Machine-learning estimates, not calculations

Crystal  Space group  Case  Theory  Result
monoclinic gallia  -  In–Mn complex (In(Ga)–Mn(i))  ML-predicted hybrid DFT (HSE06)  Eb for (In(Ga)-Mn(i))^0 formed from In(Ga)^0 + Mn(i)^0 (energy released on pairing) 0.06 eV
monoclinic HfO2  P21/c  Ag on Hf's site next to interstitial H  ML-predicted hybrid DFT (HSE06)  Eb for neutral pair from neutral constituents (energy released on pairing) 5.42 eV
wurtzite beryllia  P6_3mc, hexagonal  Li–P complex (Li(Be)–P(O))  ML-hybrid DFT (HSE06)  Eb for (Li(Be)-P(O))^+ formed from Li(Be)^- + P(O)^2+ (energy released on pairing) 2.31 eV
4H-silicon carbide  -  Al–Li complex (Al(Si)–Li(i))  surrogate hybrid DFT (HSE06)  Eb for (Al(Si)-Li(i))^0 formed from Al(Si)^- + Li(i)^+ (energy released on pairing) 0.76 eV
indium(III) phosphide (InP)  -  Ga–Ta complex (Ga(P)–Ta(In))  ML-hybrid DFT (HSE06)  Eb for (Ga(P)-Ta(In))^2+ formed from Ga(P)^0 + Ta(In)^2+ (energy released on pairing) 0.63 eV
anatase titania  -  Mn interstitial next to the vanadium interstitial  ML-estimated hybrid DFT (HSE06)  Eb for (Mn(i)-vanadium(i))^8+ formed from Mn(i)^5+ + vanadium(i)^3+ (energy released on pairing) -1.29 eV
silicon (Si)  -  Li–Si complex (Li(i)–Si(i))  surrogate hybrid DFT (HSE06)  Eb for (Li(i)-Si(i))^3+ formed from Li(i)^+ + Si(i)^2+ (energy released on pairing) -0.4 eV
wurtzite AlN  P63mc  Si on N's site next to Sr on Al's site  ML-hybrid DFT (HSE06)  Eb for (Si(N)-Sr(Al))^0 formed from Si(N)^+ + Sr(Al)^- (energy released on pairing) 1.22 eV
gallium(III) nitride (GaN)  -  Ba–O complex (Ba(Ga)–O(i))  ML-predicted hybrid DFT (HSE06)  Eb for (Ba(Ga)-O(i))^3- formed from Ba(Ga)^- + O(i)^2- (energy released on pairing) -0.11 eV
monoclinic zirconium oxide  -  substitutional Si on the Zr site next to the vanadium interstitial  estimated hybrid DFT (HSE06)  Eb for (Si(Zr)-vanadium(i))^4+ formed from Si(Zr)^+ + vanadium(i)^3+ (energy released on pairing) 0.63 eV
bixbyite indium sesquioxide  Ia-3, cubic  Nb–Fe complex (Nb(In)–Fe(i))  ML-estimated hybrid DFT (HSE06)  Eb for neutral pair from neutral constituents (energy released on pairing) 0.09 eV